Formula	Method	Remark	Young's modulus of elasticity [GPa]
melt-quenched amorphous Zr7Si72O9H12 (2.371 g/cc)	ML-r2SCAN+rVV10	a learned potential made the glass	108
melt-quenched amorphous 68SiO2·18CaO·14ZrO2	ML-r2SCAN+rVV10	a learned potential made the glass	71